CaZnIn4Se4S4 (space group F-43m)
functional: ML-DD-r2SCANH with spin-orbit coupling
predicted band-gap energy: 1.96 eV